a-Si-Al-La-O-N (cation ratio Si:Al:La = 65:22:13, N/(N+O) = 0.59)
functional: ML-r²SCAN
remark: a learned potential made the glass
static dielectric constant: 10.7

a-La₀.₄₇Hf₀.₃Ga₀.₂₃Ox
functional: ML-r²SCAN
remark: a learned potential made the glass
static dielectric constant: 20.4

amorphous As40Ga23Se37
functional: ML-r²SCAN
remark: a learned potential made the glass
static dielectric constant: 13.8

a-Hf-Si-O-N (cation ratio Hf:Si = 53:47, N/(N+O) = 0.5)
functional: ML-r²SCAN
remark: a learned potential made the glass
static dielectric constant: 15.0

amorphous Hf53Y42Si5 oxynitride with 22% N
functional: ML-r²SCAN
remark: a learned potential made the glass
static dielectric constant: 20.2

a-B–N (77 at.% B and 23 at.% N, 2.450 g/cc)
functional: ML-r²SCAN
remark: a learned potential made the glass
static dielectric constant: 12.5

a-Hf₀.₆₇Al₀.₂₉Ti₀.₀₄Ox
functional: ML-r²SCAN
remark: a learned potential made the glass
static dielectric constant: 16.6

amorphous Fe63Al26Hf11 oxide
functional: ML-r²SCAN
remark: a learned potential made the glass
static dielectric constant: 13.9

a-Te₀.₇Nb₀.₁₇Ti₀.₀₉Ta₀.₀₄Ox
functional: ML-r²SCAN
remark: a learned potential made the glass
static dielectric constant: 25.2

a-PGaOx (P:Ga = 88:12)
functional: ML-r²SCAN
remark: a learned potential made the glass
static dielectric constant: 5.14

a-Zn₀.₆₂Ge₀.₁₉Ga₀.₁₉Ox
functional: ML-r²SCAN
remark: a learned potential made the glass
static dielectric constant: 11.5

a-Zn₀.₆₉Si₀.₁₇Sn₀.₁₄Ox
functional: ML-r²SCAN
remark: a learned potential made the glass
static dielectric constant: 11.6

amorphous Ti66Si34 oxide
functional: ML-r²SCAN
remark: a learned potential made the glass
static dielectric constant: 14.0

amorphous Ta96Zr4 oxide
functional: ML-r²SCAN
remark: a learned potential made the glass
static dielectric constant: 19.5

a-Ti-W-O-N (cation ratio Ti:W = 89:11, N/(N+O) = 0.85)
functional: ML-r²SCAN
remark: a learned potential made the glass
static dielectric constant: 33.6

amorphous Y45P30Si25 oxide
functional: ML-r²SCAN
remark: a learned potential made the glass
static dielectric constant: 9.5

amorphous As75Bi15Al10 oxide
functional: ML-r²SCAN
remark: a learned potential made the glass
static dielectric constant: 10.6

a-W–N (54 at.% W and 46 at.% N, 3.190 g/cc)
functional: ML-r²SCAN
remark: a learned potential made the glass
static dielectric constant: 14.6

amorphous Si58Co39B3 oxynitride with 56% N
functional: ML-r²SCAN
remark: a learned potential made the glass
static dielectric constant: 9.3

amorphous Ni89Ti11 oxynitride with 41% N
functional: ML-r²SCAN
remark: a learned potential made the glass
static dielectric constant: 16.8

a-Ge–As–Sb–Se (4 at.% Ge, 17 at.% As, 4 at.% Sb and 75 at.% Se)
functional: ML-r²SCAN
remark: a learned potential made the glass
static dielectric constant: 10.7

a-Al-Si-O-N (cation ratio Al:Si = 67:33, N/(N+O) = 0.31)
functional: ML-r²SCAN
remark: a learned potential made the glass
static dielectric constant: 8.3

amorphous Zn75Ti25 oxide
functional: ML-r²SCAN
remark: a learned potential made the glass
static dielectric constant: 17.0

amorphous Y47B40Si13 oxide
functional: ML-r²SCAN
remark: a learned potential made the glass
static dielectric constant: 10.9